Surrogate-model predictions

Q: What does surrogate r2SCAN+rVV10 give for BaF₂ (111) [Fm3̄m] on top of RbCaF₃ (100) [Pm3̄m]?
A: The work of separation is 0.48 J/m^2.

Task: estimate the surrogate r2SCAN+rVV10 result for Ni₂Si (001) [Pnma] on top of NiGe (011) [Pnma].
Answer: work of separation 2.93 J/m^2

Q: What does surrogate r2SCAN+rVV10 give for Fm-3m Pb(100) on P-6m2 NbN(10-10)?
A: The work of separation is 0.98 J/m^2.

Task: estimate the surrogate r2SCAN+rVV10 result for NaCl (100) [Fm3̄m] on top of LaInO₃ (100) [Pnma].
Answer: work of separation 0.52 J/m^2

Task: estimate the surrogate r2SCAN+rVV10 result for the Al (111)/C (001) (diamond type) interface (remark: this method failed its lab check).
Answer: work of separation 2.85 J/m^2

Q: What does surrogate r2SCAN+rVV10 give for Cmcm BaPd(010) on Pm-3m VIr3(110)?
A: The work of separation is 2.22 J/m^2.

Q: What does surrogate r2SCAN+rVV10 give for TiAlN₂ (110) [P4/mmm] [rock salt (100)] on top of YCuO₂ (112̄0) [P6₃/mmc] (remark: this method failed a lab check: work of separation)?
A: The work of separation is 1.67 J/m^2.

Task: estimate the surrogate r2SCAN+rVV10 result for GaN (110) [F4̄3m] on top of ZnAl₂O₄ (110) [Fd3̄m].
Answer: work of separation 1.89 J/m^2

Q: What does surrogate r2SCAN+rVV10 give for SrIn₂P₂ (0001) [P6₃/mmc] on top of InSe (0001) [P6₃/mmc]?
A: The work of separation is 0.71 J/m^2.

Q: What does surrogate r2SCAN+rVV10 give for Pm-3m ZrRh3(100) on Pnma YScO3(001) (remark: this method failed a lab check: work of separation)?
A: The work of separation is 1.95 J/m^2.

Task: estimate the surrogate r2SCAN+rVV10 result for CuS₂ (100) [Pa3̄] on top of Nb₃Sn (100) [Pm3̄n].
Answer: work of separation 3.78 J/m^2

Q: What does surrogate r2SCAN+rVV10 give for Y₄C₅ (110) [Pbam] on top of K₂PtS₂ (001) [Immm] (remark: this method failed a lab check: work of separation)?
A: The work of separation is 0.97 J/m^2.

Task: estimate the surrogate r2SCAN+rVV10 result for LaYO₃ (100) [Pnma] on top of CoCr₂O₄ (110) [Fd3̄m].
Answer: work of separation 2.82 J/m^2

Task: estimate the surrogate r2SCAN+rVV10 result for P-3c1 Mg4Ta2O9(0001) on P-3m1 CaCd2As2(0001).
Answer: work of separation 0.79 J/m^2

Task: estimate the surrogate r2SCAN+rVV10 result for LaGa₂ (101̄2) [P6/mmm] on top of LaMg (110) [Pm3̄m].
Answer: work of separation 1.97 J/m^2

Q: What does surrogate r2SCAN+rVV10 give for BaI₂ (100) [Pnma] on top of SrMoO₄ (001) [I4₁/a]?
A: The work of separation is 0.45 J/m^2.

Task: estimate the surrogate r2SCAN+rVV10 result for Ti (0001) [P6₃/mmc] on top of HfN (100) [Fm3̄m].
Answer: work of separation 3.71 J/m^2

Task: estimate the surrogate r2SCAN+rVV10 result for GdVO₄ (110) [I4₁/amd] on top of ZrO₂ (110) [Fm3̄m].
Answer: work of separation 1.31 J/m^2

Task: estimate the surrogate r2SCAN+rVV10 result for ScNi₂ (100) [Fd3̄m] on top of Pt (100) [Fm3̄m].
Answer: work of separation 5.59 J/m^2

Q: What does surrogate r2SCAN+rVV10 give for LiPd (101̄1) [P6̄m2] on top of ZnAl₂O₄ (111) [Fd3̄m] (remark: this method failed a lab check: work of separation)?
A: The work of separation is 3.22 J/m^2.

Q: What does surrogate r2SCAN+rVV10 give for TaTe₂ (201̄) [C2/m] on top of Hf₂Ge (112) [I4/mcm]?
A: The work of separation is 1.71 J/m^2.

Task: estimate the surrogate r2SCAN+rVV10 result for Ir₂P (111) [Fm3̄m] on top of BaSe (100) [Fm3̄m] (remark: this method failed a lab check: work of separation).
Answer: work of separation 1.19 J/m^2

Task: estimate the surrogate r2SCAN+rVV10 result for CoGa₃ (100) [P4₂/mnm] on top of TaC (100) [Fm3̄m].
Answer: work of separation 1.8 J/m^2

Q: What does surrogate r2SCAN+rVV10 give for ZrO₂ (100) [Pca2₁] on top of Ca₄P₂O (001) [I4/mmm]?
A: The work of separation is 1 J/m^2.

Task: estimate the surrogate r2SCAN+rVV10 result for Fd-3m PrMg2(110) on Fd-3m C(110) (remark: this method failed a lab check: work of separation).
Answer: work of separation 3.55 J/m^2

Q: What does surrogate r2SCAN+rVV10 give for ZrB₁₂ (100) [Fm3̄m] on top of Nb₂C (100) [Pnma]?
A: The work of separation is 4.51 J/m^2.

Q: What does surrogate r2SCAN+rVV10 give for LiTl (110) [Pm3̄m] on top of Cr (110) [Im3̄m]?
A: The work of separation is 2.36 J/m^2.

Q: What does surrogate r2SCAN+rVV10 give for P63/mmc Zr2InN(10-10) on P63mc GaN(10-10) (remark: this method failed a lab check: work of separation)?
A: The work of separation is 1.92 J/m^2.

Q: What does surrogate r2SCAN+rVV10 give for SmRh (110) [Pm3̄m] on top of FeAl₆ (001) [Cmcm]?
A: The work of separation is 3.02 J/m^2.

Task: estimate the surrogate r2SCAN+rVV10 result for Ama2 Sr2SnS4(010) on Fd-3m Ca2Ta2O7(110).
Answer: work of separation 0.91 J/m^2

Task: estimate the surrogate r2SCAN+rVV10 result for the W (110)/C40-type TaSi₂ (112̄1) interface (remark: this method has passed no lab check, and failed one on pairs that react).
Answer: work of separation 4.58 J/m^2

Q: What does surrogate r2SCAN+rVV10 give for Ca (111) [Fm3̄m] on top of HfRu (111) [Pm3̄m]?
A: The work of separation is 2.6 J/m^2.